# Learned estimates of DFT results for materials that may not exist (not first-principles results)

With ML-r2SCAN+rVV10, we obtain for ZnTiSbP (I212121, orthorhombic) (remark: without LO-TO splitting) a highest zone-center phonon of 371 cm⁻¹.
Calculations on Ce2MoO4(PO4)2 (Pbcn, orthorhombic) with ML-r²SCAN (remark: without LO-TO splitting) yield a highest zone-center phonon of 1174 cm⁻¹.
Calculations on Pb2O3 (lead oxide) (P21/c, monoclinic) with ML-r²SCAN (remark: without LO-TO splitting) yield a highest zone-center phonon of 556 cm⁻¹.
Calculations on RuGe (P6/mmm) with ML-r²SCAN (remark: without LO-TO splitting) yield a highest zone-center phonon of 287 cm⁻¹.
With ML-r²SCAN, we obtain for Fe3Zn2 intermetallic (P42/mnm, tetragonal) (remark: without LO-TO splitting) a highest zone-center phonon of 299 cm⁻¹.
Calculations on K2S3 (Cmc21) with ML-r2SCAN+rVV10 (remark: without LO-TO splitting) yield a highest zone-center phonon of 459 cm⁻¹.
Calculations on MnV2O7 (manganese vanadium oxide) (P-1, triclinic) with ML-r2SCAN+U (remark: without LO-TO splitting) yield a highest zone-center phonon of 1013 cm⁻¹.
With ML-r²SCAN, we obtain for Ba2Li(PO4)2 (C2/m, monoclinic) (remark: without LO-TO splitting) a highest zone-center phonon of 1107 cm⁻¹.